A fitted model's guesses for materials that may not exist:

compound	symmetry	method	optical absorption per unit volume of a small spherical particle in water between 400 and 700 nm [μm²/μm³]
Ca-In-Ag-Pt compound Ca5In12Ag3Pt10	P4/mmm	ML-r²SCAN	25.3